A fitted model's guesses for materials that may not exist (not first-principles results):

B4Ir3Zr (12-30) [P6_3/m]
functional: an ML model of the study of adsorption in HSE06 (starting from r²SCAN+rVV10's structures)
adsorption energy of CO by HSE06: -1.8 eV

a-As0.56Sb0.31Se0.13
functional: ML-r²SCAN+rVV10
remark: a learned potential made the glass
formation energy: 0.1 eV/atom

FFr2O4SrTa [Cmcm]
functional: ML-DFT (r2SCAN)
electronic permittivity by r2SCAN: 3.0

amorphous S70In16Si11Ge3 oxide
functional: ML-DFT (r2SCAN)
remark: a learned potential made the glass
static dielectric constant: 6.3

a-Ta0.55Al0.26Y0.19O2.05
functional: ML-r²SCAN with HSE06's shift
remark: a learned potential made the glass; this method failed a lab check
estimated Tauc gap: 4.9 eV

C5H5LaO4 [P2_1/c]
functional: ML-r²SCAN+rVV10
hole mass: 6 m_e

AlGa2P3 (22-1) [Cc], from the bulk band edges
functional: ML-r²SCAN+rVV10
ionization energy: 5.7 eV

ZrO2–largely disordered Al3Ir interface, with 2 interfacial O atoms per nm²
functional: ML-DFT (r2SCAN)
remark: a learned potential made the glass
unrelaxed work of separation: 3.5 J/m²